- Fe2Pt8Al [C2/m, monoclinic]: ML-r²SCAN unscreened intraband plasma energy 3.7 eV
- Fe2RhPt5 [Pma2, orthorhombic]: ML-r²SCAN unscreened intraband plasma energy 4.6 eV
- Sb4RuInGa2 [R-3m]: ML-r²SCAN unscreened intraband plasma energy 3.3 eV
- Gd3Zr2Ni23B6 [C2/m, monoclinic]: ML-r²SCAN unscreened intraband plasma energy 2.6 eV
- TaZn [Cmcm, orthorhombic]: ML-r²SCAN unscreened intraband plasma energy 4.6 eV
- Li3Pd2 [I4/mmm, tetragonal]: ML-r²SCAN unscreened intraband plasma energy 5.7 eV
- La2MgPd3Si4 [P-4m2, tetragonal]: ML-r²SCAN unscreened intraband plasma energy 4.4 eV
- Fe3Rh3Pt2 [R-3m, rhombohedral]: ML-r²SCAN unscreened intraband plasma energy 5.0 eV
- BaScInGa [P4mm, tetragonal]: ML-r²SCAN unscreened intraband plasma energy 3.9 eV
- Ti5Ge2Bi [I4/mcm, tetragonal]: ML-r²SCAN unscreened intraband plasma energy 2.3 eV
- Mn2RhSi [I-4m2]: ML-r²SCAN unscreened intraband plasma energy 2.6 eV
- La3Au4Al7 [C2/m, monoclinic]: ML-r²SCAN unscreened intraband plasma energy 3.2 eV
- ScTi3Rh4 [P4/mmm]: ML-r²SCAN unscreened intraband plasma energy 4.7 eV
- ZnGa2AlSi4 [I-42m, tetragonal]: ML-r²SCAN unscreened intraband plasma energy 4.7 eV
- Co2P2Si2C [C2/m]: ML-r²SCAN unscreened intraband plasma energy 3.3 eV
- Sr4YTe5 [I4/mmm, tetragonal]: ML-r2SCAN+rVV10 unscreened intraband plasma energy 2.1 eV